Estimates, from a fitted model

ML-estimated work function [eV]:
V4SiSe8 is 5.0
Te0.99Se0.01 is 5.0
B4CoLa3 is 2.6
CeV6 is 3.3
GaGeB is 4.5
La0.85Sr0.15MnO3 is 4.4
La0.7Sr0.3B6 is 2.5
LaMnPt3 is 4.0